tetragonal Re2YB2C (I4/mmm), interchange of one B atom and one Re atom, charge: 0 / ML-DFT-r2SCAN / ΔE for site exchange of a nearby atom pair: 4.14 eV
bcc chromium, isolated Cu solute atom / ML-DFT-r2SCAN / solution energy relative to the elemental solute: 0.90 eV